Crystal & Symmetry & System & Method & Remark & Result \\
\hline
Ag2SnTe2S & I4/m & - & ML-r²SCAN+rVV10 & - & mean electron effective mass 0.191 electron masses \\
Ba2AlGaSe5 & Cmc21 & Be on Al's site & ML-r²SCAN+rVV10 with HSE06 band edges & further charges may be stable & transition level above valence band (0/-1) 0.50 eV \\
monoclinic AlGaS2 & C2/m & - & ML-HSE06 & - & predicted band gap 2.06 eV \\
rhombohedral Cl15Cs8Fr4Rb3 & R3m & - & ML-HSE06 & - & predicted band gap 5.73 eV \\
β-Ga2O3/β-Al1.25In0.5Ga0.25O3 heterojunction, (−201) orientation, at the in-plane lattice constant of β-Al0.75In0.5Ga0.75O3 & - & - & an ML model of a dielectric-dependent hybrid+SOC & this method failed a lab check & hole barrier from the first layer into the second 0.02 eV \\
Ca2Si & Pnma & interstitial Ca, in the growth that favours it most & ML-r²SCAN with HSE06 band edges & further charges may be stable & formation energy with Fermi level in mid gap 2.26 eV \\
hexagonal Al2Hf3SiZr3 & P-62m & - & ML-r2SCAN & - & bulk modulus 118 GPa \\
InP0.9375Sb0.0625/Al0.375Ga0.625As on InP(110) & - & - & ML-HSE06+SOC & this method failed a lab check & electron barrier from the first layer into the second 0.11 eV \\